Machine-learning estimates, not calculations

ML-HSE06 run on InGaZnO4 in P2/m, Re occupying one Ga site as a nearest neighbour of one H atom in an interstitial position, an ordered alloy (remark: shallow levels aren't counted) finished: ε(+4/+3) referenced to the valence band edge = 1.45 eV
ML-HSE06 run on 4H-SiC, Au_Si-Cr_i complex (remark: shallow levels aren't counted) finished: (-1/-2) level measured from the valence band maximum = 2.81 eV
estimated HSE06 run on molybdenite (MoS2) in P63/mmc, nearest-neighbor pair of substitutional Sn on the Mo sublattice and Ge at a Mo site (remark: shallow levels aren't counted) finished: position of the -1/-2 level above the VBM = 0.52 eV
ML-HSE06 run on α-CaF2, La at a site normally held by Ca and Ga on the F sublattice side by side (remark: shallow levels aren't counted) finished: (+5/+3) level measured from the valence band maximum = 2.98 eV
surrogate HSE06 run on C in Fd-3m, In atom occupying a C site paired with P substituting for C (remark: shallow levels aren't counted) finished: 0/-2 thermodynamic level (from VBM) = 5.27 eV
surrogate HSE06 run on w-AlN, nearest-neighbor pair of a Si atom occupying an Al site and Nb at an Al site (remark: shallow levels aren't counted) finished: thermodynamic charge transition level (+3/+2) from the valence band = 2.41 eV
estimated HSE06 run on tetragonal SrTiO3 in I4/mcm, F occupying one O site and a single W atom replacing Ti on neighbouring sites (remark: shallow levels aren't counted) finished: thermodynamic +3/+2 level above the valence band = 2.94 eV
ML-HSE06 run on β-Si3N4, single P atom replacing Si with one Hf atom in place of a host Si atom as its nearest neighbour (remark: shallow levels aren't counted) finished: -1/-2 level relative to the VBM = 4.86 eV
ML-HSE06 run on wurtzite BeO, one Ag atom in place of a host Be atom immediately neighbouring the N_O substitutional defect (remark: shallow levels aren't counted) finished: position of the +1/0 level above the VBM = 1.63 eV
estimated HSE06 run on beta-Ga2O3, nearest-neighbor pair of a F atom at an interstitial site and a Ti_Ga substitution (remark: shallow levels aren't counted) finished: transition level above valence band (+1/0) = 0.78 eV
ML-predicted HSE06 run on monoclinic HfO2, Re replacing a Hf atom next to an Y_Hf substitution (remark: shallow levels aren't counted) finished: E(+2/+1) − E_VBM = 2.09 eV
ML-predicted HSE06 run on θ-Al2O3, Hf on the Al site beside Be in place of one Al atom (remark: shallow levels aren't counted) finished: energy of the +1/0 transition above the valence band top = 0.54 eV
estimated HSE06 run on quartz-type GeO2, Si-on-Ge substitution and the Se-on-O substitution on neighbouring sites (remark: shallow levels aren't counted) finished: +2/+1 ionization level above the VBM = 0.99 eV
ML-estimated HSE06 run on SiGe, ordered as zinc blende (the real alloy is random), nearest-neighbour configuration of the Cu interstitial and an empty Ge lattice site (remark: shallow levels aren't counted) finished: transition level above valence band (+1/0) = 0.07 eV
estimated HSE06 run on wurtzite GaN in P63mc, Cu atom occupying a Ga site beside a C_Ga substitution (remark: shallow levels aren't counted) finished: energy of the +1/0 transition above the valence band top = 0.68 eV
estimated HSE06 run on α-quartz SiO2, Al on Si's site next to K on Si's site (remark: shallow levels aren't counted) finished: ε(+1/0) − E_V = 1.12 eV
ML-HSE06 run on diamond cubic Si in Fd-3m, nearest-neighbor pair of an extra, interstitial Na atom and substitutional Sb on the Si sublattice (remark: shallow levels aren't counted) finished: E(+2/0) − E_VBM = 0.98 eV